Estimated by a model fitted to DFT

Task: estimate the estimated r²SCAN+rVV10 result for a film of BiO2(111) on RbDyO2(10-14).
Answer: work of separation (WoS) 1.58 J m⁻²

Q: What does estimated r²SCAN+rVV10 give for a film of SrS(100) on RbGeI3(100)?
A: The work of separation (WoS) is 0.3 J m⁻².

Q: What does estimated r²SCAN+rVV10 give for a film of TiH2(112) on Al(111)?
A: The work of separation (WoS) is 1.87 J m⁻².

Q: What does estimated r²SCAN+rVV10 give for a film of MgTe2O5(001) on cubic C(110)?
A: The work of separation (WoS) is 0.62 J m⁻².

Task: estimate the estimated r²SCAN+rVV10 result for the Ta-terminated Ta2N(10−11)/La(001) interface (remark: this method has passed no lab check, and failed one on pairs that react).
Answer: interfacial cleavage energy 3.22 J m⁻²

Task: estimate the estimated r²SCAN+rVV10 result for a film of MgAu(110) on YB12(111).
Answer: work of separation (WoS) 2.69 J m⁻²

Q: What does estimated r²SCAN+rVV10 give for a film of HoHg(100) on LuNiSb(110) (remark: this method failed a lab check: work of separation)?
A: The work of separation (WoS) is 2.37 J m⁻².

Task: estimate the estimated r²SCAN+rVV10 result for a film of TiB(001) on BaBiO3(111) (remark: this method failed a lab check: work of separation).
Answer: work of separation (WoS) 4.27 J m⁻²

Q: What does estimated r²SCAN+rVV10 give for P213 PtAl(110) on P-43m Cu3NbSe4(110) (remark: this method failed a lab check: work of separation)?
A: The work of separation (WoS) is 1.25 J m⁻².

Q: What does estimated r²SCAN+rVV10 give for a film of CrB(111) on KBr(100) (remark: this method failed a lab check: work of separation)?
A: The work of separation (WoS) is 0.44 J m⁻².

Q: What does estimated r²SCAN+rVV10 give for a film of Li2O(111) on SrGa2Te4(010)?
A: The work of separation (WoS) is 0.39 J m⁻².

Q: What does estimated r²SCAN+rVV10 give for a film of cubic CdSe(110) on Cu2CdSiTe4(110)?
A: The work of separation (WoS) is 0.64 J m⁻².

Q: What does estimated r²SCAN+rVV10 give for P4/nmm Bi2OS2(001) on Pnma CaSnO3(010)?
A: The work of separation (WoS) is 1.28 J m⁻².

Task: estimate the estimated r²SCAN+rVV10 result for a film of Pt(111) on hexagonal CuAlO2(11-20) (remark: this method failed a lab check: work of separation).
Answer: work of separation (WoS) 1.69 J m⁻²

Q: What does estimated r²SCAN+rVV10 give for a film of BaZrN2(001) on NaI(100)?
A: The work of separation (WoS) is 0.33 J m⁻².

Q: What does estimated r²SCAN+rVV10 give for a film of Pd20Te7(11-20) on Li2Te(110) (remark: this method failed a lab check: work of separation)?
A: The work of separation (WoS) is 0.85 J m⁻².

Task: estimate the estimated r²SCAN+rVV10 result for F-43m BeS(100) on Ibam Ba2ZnAs2(010).
Answer: work of separation (WoS) 1.47 J m⁻²

Q: What does estimated r²SCAN+rVV10 give for Pm-3m Ti3AlC(100) on P63/mmc AuSn(10-10)?
A: The work of separation (WoS) is 2.33 J m⁻².

Q: What does estimated r²SCAN+rVV10 give for Cmcm HfGe2(001) on P-3m1 Ni2In3(0001)?
A: The work of separation (WoS) is 1.67 J m⁻².

Task: estimate the estimated r²SCAN+rVV10 result for a film of Mg(10-10) on MgO2H2(0001) (remark: this method failed a lab check: work of separation).
Answer: work of separation (WoS) 0.31 J m⁻²

Q: What does estimated r²SCAN+rVV10 give for a film of DyH2(111) on rhombohedral MoS2(0001) (remark: this method failed a lab check: work of separation)?
A: The work of separation (WoS) is 1.06 J m⁻².

Q: What does estimated r²SCAN+rVV10 give for Pm-3m PaIr3(100) on P-6m2 WC(11-20)?
A: The work of separation (WoS) is 4.75 J m⁻².

Q: What does estimated r²SCAN+rVV10 give for a film of InBi(001) on Fe2B(001)?
A: The work of separation (WoS) is 1.44 J m⁻².

Q: What does estimated r²SCAN+rVV10 give for I-4 InPS4(100) on Pnma LaCrO3(110)?
A: The work of separation (WoS) is 1.24 J m⁻².

Q: What does estimated r²SCAN+rVV10 give for Pnna SnWO4(010) on I-42d AgInSe2(101)?
A: The work of separation (WoS) is 0.41 J m⁻².

Q: What does estimated r²SCAN+rVV10 give for P63mc Ru7B3(10-10) on Fm-3m YN(100) (remark: this method failed a lab check: work of separation)?
A: The work of separation (WoS) is 2.55 J m⁻².

Q: What does estimated r²SCAN+rVV10 give for a film of ThTe(110) on Nb3Te(110)?
A: The work of separation (WoS) is 2.67 J m⁻².

Q: What does estimated r²SCAN+rVV10 give for a film of PdAs2(111) on Zr2InN(0001)?
A: The work of separation (WoS) is 3.84 J m⁻².

Q: What does estimated r²SCAN+rVV10 give for a film of Ni3P(110) on SiSe2(010) (remark: this method failed a lab check: work of separation)?
A: The work of separation (WoS) is 0.7 J m⁻².

Q: What does estimated r²SCAN+rVV10 give for a film of Ir(111) on hexagonal CdS(11-20) (remark: this method failed a lab check: work of separation)?
A: The work of separation (WoS) is 1.73 J m⁻².

Task: estimate the estimated r²SCAN+rVV10 result for a film of TaSi2(10-10) on Ta(100).
Answer: work of separation (WoS) 4.87 J m⁻²

Task: estimate the estimated r²SCAN+rVV10 result for I4/mmm SrGa4(101) on Im-3m Cr(110).
Answer: work of separation (WoS) 2.84 J m⁻²